ML estimates for possibly hypothetical materials

Zn2Sn2As3P (C2) by ML-r²SCAN+SOC => conduction spin splitting 2.8 meV
Ba2MgTi3O9 (P4/mmm, no. 123) by ML-r²SCAN+SOC => conduction spin splitting 0.0 meV